# Predictions of a model fitted to DFT for possibly hypothetical materials (not calculations)

When the (111) surface of BaCa2LaCu in P4/mmm is calculated with ML-r²SCAN, the surface energy per unit area is 0.56 J m⁻².
When the AlAs/In0.25Al0.75As0.5Sb0.5 interface, (001) orientation, at the in-plane lattice constant of InAs is calculated with ML-HSE06 with spin–orbit coupling (remark: this method failed a lab check), the E_v(AlAs) - E_v(In0.25Al0.75As0.5Sb0.5) is -0.27 eV.
When a-Si0.62Ta0.34Y0.04OxNy (N/(N+O) = 0.06) is calculated with ML-r²SCAN (remark: a learned potential made the glass), the per-atom formation energy is -2.82 eV atom⁻¹.
We ran ML-r²SCAN+rVV10 on the (010) surface of RbZnBrCl2 in Pnma and found that its surface energy per unit area is 0.24 J m⁻².